ML-r²SCAN gives the (320) facet of cadmium hydroxyfluoride (Cd(OH)F) (Pna21) a VBM depth below vacuum of 6.6 eV. ML-r²SCAN predicts that La2Ga3NiSi4 (P-4m2) has a bulk modulus B of 94 GPa. ML-r²SCAN gives Ti8Al9In3Fe4 (P63/mmc) an estimated bandgap energy of 0.0 eV. ML-r²SCAN gives Fe2Co10Si5Ni3 (P-42m) a G of 106 GPa. ML-r²SCAN predicts that I4ClF3 (P4/n) has a low-frequency dielectric constant of 17. ML-r2SCAN+rVV10 gives orthorhombic Cr3C2 (100) grown on rhombohedral Al2O3 (0001) (remark: this method failed a lab check) a W_sep of 2.0 J/m^2. ML-HSE06 predicts that substitutional As on the Si site in zinc metasilicate (ZnSiO3) (C2/c) (remark: further charges may be stable) has a (+1/0) defect level above the top of the valence band of 3.8 eV. ML-r²SCAN predicts that a neutral W vacancy in SmWO4Cl (C2/m) (W-rich) has an energy of formation of 12.6 eV. ML-r²SCAN gives MnGaSe3(100) surface (Pnma) an E_surf of 0.1 J/m^2. ML-r2SCAN+rVV10 predicts that monolayer PtSe2 supported on TiTe2 has an unrelaxed work of separation W_sep of 0.3 J/m^2. ML-r2SCAN with HSE06 band edges gives H on S's site in MgCd2ZnS4 (I-42m) (remark: further charges may be stable) a (0/−1) defect level above the top of the valence band of 2.4 eV. ML-r2SCAN+rVV10 gives C6H8Ag5N3O11Se2 (C2/m) an estimated bandgap energy of 2.1 eV. ML-r2SCAN+rVV10 gives Cd4TeP3(100) surface (P21) a VBM depth below vacuum of 5.0 eV. ML-HSE06 predicts that the F self-interstitial in K2LiAl3F12 (R-3m) (remark: further charges may be stable) has a (0/−1) defect level above the top of the valence band of 3.0 eV. ML-r2SCAN+rVV10 with HSE06 band edges gives orthorhombic TcP3 (100) covered by chalcopyrite MgGeAs2 (001) a VBM of MgGeAs2 relative to TcP3 of 0.1 eV. ML-r²SCAN gives Pt3W on an Al2O3 substrate (remark: a learned potential made the glass) an unrelaxed work of separation of 1.5 J/m^2. ML-HSE06 predicts that Zn2InPN4 (Pmn21) has a high-frequency relative permittivity of 5.1. ML-r²SCAN gives a-SiO2/a-HfO2 (oxide layer: 75% La + 25% Sc) (remark: a learned potential made the glass; this method failed a lab check; the HfO2 is largely crystalline) a Vt shift of -0.54 V. ML-r²SCAN gives a neutral O vacancy defect in barium aluminum tantalate (Ba2AlTaO6) (Fm-3m) (oxygen-rich environment) an energy of formation of 7.0 eV. an ML model of a dielectric-dependent hybrid with spin–orbit coupling predicts that PbTi0.25Hf0.75O3/PbTi0.5Zr0.5O3, pseudomorphic on BaSnO3(001) (remark: this method failed a lab check) has a VBM of PbHf0.75Ti0.25O3 relative to PbZr0.5Ti0.5O3 of 0.0 eV. ML-r2SCAN+rVV10 gives the (10-1) surface of Ca2AlGeP (P21/m) (from the bulk band edges) a VBM depth below vacuum of 3.3 eV. ML-r2SCAN+rVV10 predicts that the (001) surface of P2Se3 (Pnma) has a VBM depth below vacuum of 5.3 eV. ML-r2SCAN with HSE06 band edges predicts that 6H-SiC (000-1) with a ZrNi3 overlayer (remark: this method failed a lab check) has a ΦBn of 1.1 eV. ML-r2SCAN+rVV10 with HSE06 band edges predicts that monolayer GeS on Sn(101) (remark: this method failed a lab check) has a ΦBn of 1.0 eV. ML-HSE06 gives KNpSe3 (Pm-3m) an estimated bandgap energy of 0.0 eV. ML-r²SCAN gives crystalline V3MoN4 on a ZrO2 substrate, with 2 O/nm² at the interface (remark: a learned potential made the glass; this method failed a lab check) an effective work function of 4.4 eV. ML-r2SCAN+rVV10 predicts that Pb4SeBr6 (C2) has an effective mass of a hole (m*h) of 1.6 m₀. an ML model of the study of adsorption in HSE06+D4 (starting from r2SCAN's structures) predicts that the (201) surface of Lu2Zr2Sn (P4/mbm) has a HSE06-D4 Ead of H of -1.4 eV. ML-r²SCAN predicts that Sr2ZnW2OS6 (P-421m) has an effective mass of a hole (m*h) of 2.8 m₀. ML-r2SCAN+rVV10 predicts that Fm-3m CaF2(111) on Fm-3m MgO(100) (remark: this method failed a lab check) has a W_sep of 0.5 J/m^2. ML-r2SCAN with HSE06 band edges gives CdS (0001) with a FeGe overlayer (remark: this method failed a lab check) a ΦBn of 0.2 eV. ML-HSE06 predicts that LiTl3Ce2S6 (C2/m) has a high-frequency relative permittivity of 7.5.